Machine-learning estimates for known or invented materials (not calculations).

[ML-r2SCAN+rVV10 with HSE06 band edges] tetragonal CuAlS2(110) on orthorhombic Sr3As4(010): VBO (CuAlS2 relative to Sr3As4) = -1.07 eV
[ML-r2SCAN+rVV10 with HSE06 band edges] orthorhombic OsAs2(010) on cubic BaSnO3(100): VBO (OsAs2 relative to BaSnO3) = 1.65 eV
[ML-r2SCAN+rVV10 with HSE06 band edges] P-4m2 InGaSb2(100) [zincblende (110)] on R-3m SrNiF6(10-10): VBO (InGaSb2 relative to SrNiF6) = 3.49 eV
[ML-r2SCAN+rVV10 with HSE06 band edges] orthorhombic SrBi2Ta2O9(100) on tetragonal NiF2(110): VBO (SrBi2Ta2O9 relative to NiF2) = 0.04 eV
[ML-r2SCAN+rVV10 with HSE06 band edges] tetragonal ZnSnAs2(101) on orthorhombic AlInN2(110) [wurtzite (10-10)], fit 2: VBO (ZnSnAs2 relative to AlInN2) = 1.76 eV
[ML-r2SCAN+rVV10 with HSE06 band edges] trigonal ZrSe2(0001) on rhombohedral ZnSnF6(01-12): VBO (ZrSe2 relative to ZnSnF6) = 5.69 eV
[ML-r2SCAN+rVV10 with HSE06 band edges] cubic SrS(100) on cubic Si(100), fit 2: VBO (SrS relative to Si) = -2.12 eV
[ML-r2SCAN+rVV10 with HSE06 band edges] cubic Li2Te(110) on orthorhombic CsCuO(100): VBO (Li2Te relative to CsCuO) = -0.35 eV
[ML-r2SCAN+rVV10 with HSE06 band edges] cubic BaZrO3(100) on hexagonal PbI2(0001) [4H polytype]: VBO (BaZrO3 relative to PbI2) = 0.47 eV
[ML-r2SCAN+rVV10 with HSE06 band edges] tetragonal BaCu2O2(100) on rhombohedral B6As(10-11), fit 3: VBO (BaCu2O2 relative to B6As) = 1.10 eV
[ML-r2SCAN+rVV10 with HSE06 band edges] tetragonal LaOCl(001) on tetragonal Cu2CdSnS4(001): VBO (LaOCl relative to Cu2CdSnS4) = -2.58 eV
[ML-r2SCAN+rVV10 with HSE06 band edges] cubic NaF(100) on orthorhombic BaZnOS(110): VBO (NaF relative to BaZnOS) = -4.43 eV